# Values estimated by a neural network (not calculations)

In$_{4}$Lu$_{3}$NiRh (#174), (12$\bar{3}$1) surface plane by ML-r2SCAN+rVV10 -> electron work function 3.99 eV
PdScTi (#44), (101) surface plane by ML-r2SCAN -> r2SCAN E$_{ad}$(OH) -2.72 eV
Ag$_{21}$Ir$_{4}$Ta$_{4}$Zn$_{3}$ (#121) by ML-r2SCAN -> formation energy per atom 0.01 eV/atom
C$_{11}$H$_{11}$N$_{3}$O$_{3}$ (#4) by ML-HSE06 -> estimated VBM–CBM gap 3.28 eV
dysprosium manganite (#185), Dy and Mn on each other's sites, charge: 0 by ML-r2SCAN+U -> site-exchange energy for two neighboring atoms 2.14 eV
Al6WO12 (R-3), (0001) surface by ML-r2SCAN+rVV10 -> ionization potential (IP) 7.49 eV
ZnO(000$\bar{1}$) covered by Er by ML-r2SCAN with HSE06 band edges (remark: this method failed a lab check; 4f levels left out) -> E$_{c}$ − E$_{F}$ at the interface -0.10 eV
S$_{8}$Sn$_{2}$Zr$_{3}$ (#12) by ML-r2SCAN -> ε$_{elec}$ from r2SCAN 9.9
AlCu on amorphous HfO2 by ML-r2SCAN (remark: a learned potential made the glass) -> work of separation with slabs frozen at the interface geometry 1.90 J/m²
TiGa$_{3}$(001) contact to Sr$_{3}$SiO$_{5}$(101) by ML-r2SCAN+rVV10 with HSE06 band edges (remark: this method failed a lab check) -> E$_{c}$ − E$_{F}$ at the interface 2.10 eV
S$_{7}$Sc$_{2}$Si$_{2}$ (#227), V$_{S}$ defect by ML-DD-RSH-CAM (remark: further charges may be stable) -> (1+/0) defect level above the top of the valence band 1.84 eV
ZrSnN2 (I-42d), Br on N's site by ML-r2SCAN with HSE06 band edges (remark: further charges may be stable) -> (1+/0) defect level above the top of the valence band 1.22 eV
C$_{3}$GaTi$_{2}$Zr$_{2}$ (#194), (10$\bar{1}$0) surface plane by ML-r2SCAN -> electron work function 3.65 eV
amorphous Ti-Nb-Ge-O (cation ratio Ti:Nb:Ge = 62:23:15) by ML-r2SCAN+rVV10 (remark: a learned potential made the glass) -> gravimetric density 4.11 g/cm3
CaO$_{6}$Pb$_{2}$W (#14) by ML-r2SCAN+rVV10 -> formation energy per atom -2.21 eV/atom
Cl$_{2}$ISb (#62) by ML-r2SCAN+rVV10, quasi-harmonic to first order -> direction-averaged linear expansion coefficient α$_{L}$(300 K) computed with the r2SCAN functional 35.3 ppm/°C